Surrogate-model predictions

- rhombohedral perovskite AlLaO₃, iron dopant on a lanthanum site paired with a beryllium dopant on an aluminum site: ML-predicted DFT-HSE06 binding energy (positive if they attract) (Be_Al(-1) + Fe_La(-2) → Be_Al–Fe_La(-3)) -0.14 eV
- α-Al2O3 (space group R-3c), Zn on Al's site next to interstitial N: ML-DFT-HSE06 binding energy (positive if they attract) (Fermi level at the conduction band's bottom) -0.37 eV
- alpha-quartz O₂Si (space group P3₂21, no. 154), vanadium at an interstitial site paired with copper at an interstitial site: surrogate DFT-HSE06 binding energy (positive if they attract) (between neutral defects) 2.79 eV
- InGaZnO4 (space group P2/m), Fe on In's site next to Sn on Zn's site, an ordered alloy: surrogate DFT-HSE06 binding energy (positive if they attract) (between neutral defects) 1.1 eV
- β-Si3N4 (space group P63/m), Na on Si's site next to interstitial Be: ML-estimated DFT-HSE06 binding energy (positive if they attract) (Na_Si(-3) + Be_i(+2) → Na_Si–Be_i(-1)) 4.42 eV
- h-BN (space group P63/mmc), In on B's site next to N on B's site: ML-DFT-HSE06 binding energy (positive if they attract) (between neutral defects) 0.92 eV
- wurtzite AlN, manganese dopant on an aluminum site paired with a lithium dopant on an aluminum site: estimated DFT-HSE06 binding energy (positive if they attract) (Fermi level at mid-gap) -0.16 eV
- 4H-SiC (space group P63mc), Cl on Si's site next to O on C's site: estimated DFT-HSE06 binding energy (positive if they attract) (Fermi level at mid-gap) 2.18 eV
- wurtzite OZn (space group P6₃mc, no. 186), zinc vacancy paired with a carbon dopant on an oxygen site: surrogate DFT-HSE06 binding energy (positive if they attract) (C_O(0) + v_Zn(-2) → C_O–v_Zn(-2)) 0.4 eV
- ferroelectric orthorhombic HfO₂, iron at an interstitial site paired with a manganese dopant on a hafnium site: ML-DFT-HSE06 binding energy (positive if they attract) (Mn_Hf(-2) + Fe_i(0) → Mn_Hf–Fe_i(-2)) 0.6 eV
- zinc-blende InP (space group F-43m), Te on P's site next to a vacancy of P: estimated DFT-HSE06 binding energy (positive if they attract) (Te_P(+1) + v_P(+1) → Te_P–v_P(+2)) 0.11 eV
- 2H-MoS2 (space group P63/mmc), Nb on Mo's site next to Y on Mo's site: ML-estimated DFT-HSE06 binding energy (positive if they attract) (Fermi level at mid-gap) -0.55 eV
- monoclinic Ga₂O₃, silicon dopant on a gallium site paired with a nickel dopant on a gallium site: surrogate DFT-HSE06 binding energy (positive if they attract) (Fermi level at the host's own trapped hole's level) -0.79 eV
- zinc-blende AlAs (space group F-43m), Cl on As's site next to F on As's site: ML-DFT-HSE06 binding energy (positive if they attract) (between neutral defects) 1.29 eV
- HfZrO4 (space group Pc), In on Zr's site next to Sr on Zr's site, an ordered alloy: ML-estimated DFT-HSE06 binding energy (positive if they attract) (In_Zr(-1) + Sr_Zr(-2) → In_Zr–Sr_Zr(-3)) -0.25 eV
- c-Si, substitutional sulfur atom paired with a substitutional potassium atom: ML-DFT-HSE06 binding energy (positive if they attract) (between neutral defects) 3.08 eV
- monoclinic O₂Zr, tantalum dopant on a zirconium site paired with an indium dopant on a zirconium site: ML-estimated DFT-HSE06 binding energy (positive if they attract) (In_Zr(+1) + Ta_Zr(+1) → In_Zr–Ta_Zr(+2)) -0.05 eV
- rutile GeO2 (space group P42/mnm), P on O's site next to interstitial Na: ML-DFT-HSE06 binding energy (positive if they attract) (between neutral defects) 2.16 eV
- wurtzite GaN, scandium dopant on a gallium site paired with an iodine dopant on a nitrogen site: ML-predicted DFT-HSE06 binding energy (positive if they attract) (Fermi level at the valence band's top) 0.24 eV
- cubic SeZn, nitrogen dopant on a selenium site paired with a boron dopant on a zinc site: ML-predicted DFT-HSE06 binding energy (positive if they attract) (B_Zn(+1) + N_Se(-1) → B_Zn–N_Se(0)) 0.66 eV
- diamond-cubic Ge (space group Fd3̄m, no. 227), beryllium at an interstitial site paired with a germanium vacancy: estimated DFT-HSE06 binding energy (positive if they attract) (Fermi level at mid-gap) 2.54 eV